Rough figures, taken from calculations and perturbed at random.

In approximate r²SCAN+rVV10 with HSE06 band edges, the electron barrier from the lower sheet into the upper associated with HfSe₃/PtTe₂ bilayer (remark: unreliable, as it has next to no gap) is -0.9 eV.
For the upper bound on the migration barrier (in all three dimensions) for nickel interstitial migration in ZrSiO₄ (I4₁/amd, zircon-type, charge state +2, unpaired electrons: 2), the approximate r²SCAN value is about 2.46 eV.
The short answer is that the approximate HSE06 binding energy (positive if they attract) (between neutral defects) for the Si_Ge-S_Ge associate in diamond-cubic Ge (Fd-3m) is about 0.23 eV.
If approximate r²SCAN is used for crystalline MoWN2 on amorphous ZrO2 (remark: a learned potential made the glass), the resulting unrelaxed work of separation is 1.83 J/m².
If you need the transition level above valence band (0/-1) for Ga on As's site in zinc-blende GaAs (F-43m), approximate HSE06 gives 0.92 eV.
For the Hᵢ-V_Zn associate in InGaZnO₄ (P2/m, modeled as an ordered alloy) (remark: the host may rearrange around v_Zn–H_i(+1)), the metastable transition level above valence band (+1/0) at the approximate HSE06 level of theory is about 1.0 eV.
For reference, the approximate r²SCAN segregation energy (from the interior of GaN) for the AlN/GaN(0001) heterostructure with an interfacial N atom replaced by As (incorporated dose: 0.71x10^14 at/cm2) is about 0.0 eV.
With the approximate HSE06 functional, the binding energy (positive if they attract) (between neutral defects) for the Hᵢ-Sn_Si associate in diamond cubic Si (Fd-3m) works out to about -0.7 eV.
We consider P_Si at the a-Ti₀.₆₂(Si,Ge)0.38/Si₀.₅Ge₀.₅ interface (sample 3, plane 3, site 1, coordinated by 4 Si), for which the approximate r²SCAN (VASP, relaxed) shift of the electron barrier is about -0.4 eV.
What does approximate r²SCAN give for the transition level above valence band (0/-1) of the Siᵢ-P_Si associate in Si-I (remark: P_Si–Si_i(0) has rearranged away from the named sites; P_Si–Si_i(-1) has rearranged away from the named sites)? about 0.2 eV.
[approximate r²SCAN] The energy relative to the main interface site (in place of As, in the interior of AlAs) for P in place of As at the interface of AlAs on GaAs(001) (1.56×10¹⁴ per cm²) is about 0.01 eV.
The approximate HSE06 result for the migration barrier (in all three dimensions) of Ca migration by the interstitial mechanism in TiO2 (I41/amd, anatase, charge +2) is about 0.90 eV.
For Be in place of Ge or Si at the interface of Ge on Si(111) (1.95×10¹⁴ per cm²), approximate r²SCAN gives the segregation energy (from the interior of Si) as about -1.13 eV.
